{"compound": "Hf3Nb3Sn2", "space_group": "R32, rhombohedral", "method": "ML-r²SCAN", "plasma energy [eV]": 3.4}